Estimated by a model fitted to DFT

compound	symmetry	system	theory	result
3C-silicon carbide	-	bismuth atom occupying a carbon lattice site paired with a hydrogen interstitial defect	estimated HSE06	association energy ((Bi<sub>C</sub>–H<sub>i</sub>)<sup>2+</sup> formed from Bi<sub>C</sub><sup>+</sup> + H<sub>i</sub><sup>+</sup>, energy cost of separating the pair) 0 eV
orthorhombic HfO<sub>2</sub> (hafnium oxide)	No. 29	beryllium atom occupying a hafnium lattice site paired with a hydrogen interstitial defect	ML-estimated HSE06	association energy (Fermi level at the conduction band minimum, energy cost of separating the pair) 0.17 eV
α-alumina	No. 167	oxygen vacancy defect paired with a copper interstitial defect	estimated HSE06	association energy ((Vac<sub>O</sub>–Cu<sub>i</sub>)<sup>2+</sup> formed from Vac<sub>O</sub><sup>+</sup> + Cu<sub>i</sub><sup>+</sup>, energy cost of separating the pair) 0.89 eV